Estimates from a network trained on simulations:

Mg2Ta4Co4N3 (P-43m) / ML-r2SCAN, quasi-harmonic to first order / mean linear thermal expansion at 300 K by r2SCAN 7 10⁻⁶/K